Machine-learning estimates, not calculations

With ML-predicted HSE06, we obtain for interstitial Mo atoms in the +3 charge state in rutile TiO2 an activation energy for migration of 1.89 eV.
With ML-predicted r2SCAN, we obtain for N hopping via vacancies in SiC (P63mc) (4H, on Si's site, paired with a vacancy of Si, charge +2) a migration barrier of 6.65 eV.